At the ML-r2SCAN level, La3SbO3 (C2/m) shows a vibrational free energy at 600 K of -140 meV/atom.

According to ML-r2SCAN with HSE06 band edges, C incorporated on the F sublattice in tetragonal zinc fluoride (P42/mnm) (remark: further charges may be stable) has an E_CBM - E(0/-1) of 2.53 eV.